| Formula | Method | Interface energy [J/m²] |
|---|---|---|
| interface between TiZn3 and InGaAs2(110) | ML-DFT (r2SCAN) | 0.59 |
| interface between TiCu and GaN(0001) | ML-DFT (r2SCAN) | -0.54 |
| Cr3Si on GaSb(001) | ML-DFT (r2SCAN) | 2.03 |
| interface between Sc5Si3 and Si(001), with Ti segregation | ML-DFT (r2SCAN) | 0.60 |
| interface between LaGa2 and AlN(0001) | ML-DFT (r2SCAN) | 1.72 |
| Ca on α-Ga2O3(11-20) | ML-DFT (r2SCAN) | -6.48 |
| interface between Ni2Ge and Si(110) | ML-DFT (r2SCAN) | 0.25 |
| interface between Nb4N5 and AlGaAs2(001) | ML-DFT (r2SCAN) | 1.41 |
| interface between Nb3Ga2 and F-terminated diamond(111) | ML-DFT (r2SCAN) | -3.44 |
| Pt2Si on AlGaSb2(110) | ML-DFT (r2SCAN) | 0.26 |
| interface between RhTe and Si(001) | ML-DFT (r2SCAN) | -0.28 |
| interface between PdSn3 and Si(001), with Ga segregation | ML-DFT (r2SCAN) | 0.66 |
| interface between Ni2Ge and SiGe(001) | ML-DFT (r2SCAN) | 0.74 |
| interface between BePd and ZnTe(001) | ML-DFT (r2SCAN) | 0.93 |
| interface between PtSn4 and Si(110), with Se segregation | ML-DFT (r2SCAN) | 0.54 |
| interface between LaSi and diamond(110) | ML-DFT (r2SCAN) | 3.64 |
| interface between ScRh3 and Ge(110) | ML-DFT (r2SCAN) | -0.46 |
| V3Sb on 4H-SiC(000-1) | ML-DFT (r2SCAN) | 1.83 |
| interface between Pd and O-terminated diamond(111) | ML-DFT (r2SCAN) | -0.47 |
| interface between VNi2Ga and Ga2AsSb(001) | ML-DFT (r2SCAN) | 0.71 |
| interface between VH2 and AlN(10-10) | ML-DFT (r2SCAN) | 2.19 |
| interface between YRh5 and AlGaSb2(110) | ML-DFT (r2SCAN) | -1.09 |
| interface between ScSi and ZnTe(110) | ML-DFT (r2SCAN) | 0.08 |
| interface between TiGe2 and 4H-SiC(0001) | ML-DFT (r2SCAN) | 1.65 |
| interface between LaPd5 and AlGaN2(10-10) | ML-DFT (r2SCAN) | 0.93 |
| interface between ZrNi and InP(110) | ML-DFT (r2SCAN) | -0.62 |
| interface between AuCu3 and BP(001) | ML-DFT (r2SCAN) | 1.18 |
| interface between ZrGa and β-Ga2O3(010) | ML-DFT (r2SCAN) | -0.13 |
| ZrGa2 on CdSe(0001) | ML-DFT (r2SCAN) | 0.13 |
| interface between YTe and InP(110) | ML-DFT (r2SCAN) | -0.27 |
| interface between ErAu and InGaAs2(001) | ML-DFT (r2SCAN) | -0.42 |
| interface between NbRh and c-BN(110) | ML-DFT (r2SCAN) | 3.57 |